Q: What does ML-r2SCAN give for orthorhombic LuCuB5O10 (No. 72)?
A: The bulk over shear modulus is 2.1.

Q: What does ML-r2SCAN give for Ba2Tl3Sn (P3m1)?
A: The highest plasma frequency is 2.7 eV.